ML-r2SCAN meta-GGA predicts that Zn solute in hcp Co at 500 K has a grain boundary segregation free energy of -0.13 eV. ML-r2SCAN meta-GGA gives a solid solution of rhenium in aluminum at a temperature of 800 K a grain boundary segregation free energy of -0.29 eV.